TiNb2C2 in C2/c | ML-r²SCAN+rVV10 | estimated band gap 0.00 eV
trigonal Ga<sub>2</sub>Mg<sub>3</sub>Rh<sub>6</sub>Sb in P-3m1, trigonal | ML-r2SCAN meta-GGA | bulk modulus 166 GPa